Neural-network predictions (not calculations):

Q: What does ML-r²SCAN give for LaFeNi8Ge4 (space group Fmm2)?
A: The bare plasma frequency ω_pl is 2.12 eV.

Q: What does ML-r²SCAN give for amorphous SiO2/HfO2 with an oxide layer of 75% Tb and 25% Nd (remark: a learned potential made the glass; this method failed a lab check; the HfO2 is largely crystalline)?
A: The ΔVt is -0.461 V.

Task: estimate the ML-r2SCAN+rVV10 with HSE06 band edges result for ML GeSe supported on Pt3Sn(111) (remark: this method failed a lab check).
Answer: barrier height Φ_Bn 1.09 eV

Task: estimate the ML-r²SCAN result for a-Si–Al–P–O (22.4 at.% Si, 6 at.% Al, 5 at.% P and 66.5 at.% O) (remark: a learned potential made the glass).
Answer: DC dielectric constant 4.16

Task: estimate the ML-r2SCAN+rVV10 with HSE06 band edges result for TiN(001)/Nb2O5(100).
Answer: barrier height Φ_Bn 0.38 eV

Task: estimate the ML-r2SCAN+rVV10 result for monolayer MoSe2 on Td-WTe2.
Answer: unrelaxed W_sep 0.27 J m-2

Task: estimate the ML-r2SCAN+U result for SrMgMnSi2O7 (space group Pm).
Answer: electron band mass 0.48 m_0

Task: estimate the ML-r2SCAN+rVV10 result for the (211) face of Ge2H2S3 (space group P-421c).
Answer: valence band maximum below the vacuum level 6.26 eV

Task: estimate the ML-r²SCAN result for Li7O2Br3 (space group I4/mmm).
Answer: electronic contribution to the dielectric constant from r2SCAN 3.22

Task: estimate the ML-r2SCAN+rVV10 result for Bi(0001)/YVO4(110) (remark: this method failed a lab check).
Answer: interfacial cleavage energy 0.27 J m-2

Q: What does ML-r²SCAN give for crystalline PtN on a HfO2 substrate, with 4.5 interfacial O atoms per nm² (remark: a learned potential made the glass; this method failed a lab check)?
A: The WF_eff is 5.51 eV.

Q: What does ML-r2SCAN+rVV10 give for a-InSbSe (atomic ratio In:Sb:Se = 22:34:44) (remark: a learned potential made the glass)?
A: The energy of formation ΔE_f is -0.26 eV atom⁻¹.

Task: estimate the ML-r2SCAN with hybrid band edges result for the Tb0.7Hf0.3ON0.43/Ge insulator-semiconductor interface (remark: a learned potential made the glass; this method failed a lab check; 4f levels left out).
Answer: conduction-edge offset (Tb0.7Hf0.3O1N0.43 minus Ge) 1.99 eV

Q: What does ML-r2SCAN+D3 give for a-GaSiTeSe (atomic ratio Ga:Si:Te:Se = 10:17:16:57) (remark: a learned potential made the glass)?
A: The per-atom formation energy is -0.30 eV atom⁻¹.

Task: estimate the ML-r²SCAN result for the (001) face of CaBiNbO5 (space group P21).
Answer: E_surf 0.69 J m-2

Q: What does ML-r2SCAN+rVV10 give for the (201) face of Zr2Se (space group Pnma)?
A: The E_surf is 1.60 J m-2.